# Approximate values from a learned model for real and hypothetical materials

Within ML-HSE06 + SOC, the junction between Zn$_x$Cd$_{1-x}$Se (x = 0.1875) and In$_x$Ga$_{1-x}$As (x = 0.5625), (001) orientation, at the in-plane lattice constant of AlAs (remark: this method failed a lab check) is found to have a valence band lineup (first layer measured from the second layer) of -0.82 eV. Ca$_7$MgZr$_{12}$O$_{32}$ (No. 8) was studied in ML-r²SCAN, where its E$_{form}$ equals -3.55 eV per atom. Within ML-r²SCAN, the (0001) surface of Cu4CrSe5 (R-3m) is found to have a r2SCAN E$_{ad}$(NH$_2$) of 0.50 eV. Within ML-r²SCAN+rVV10, the K(110)–Mo$_2$C(111) interface (remark: this method failed a lab check) is found to have an interfacial cleavage energy of 1.15 J/m².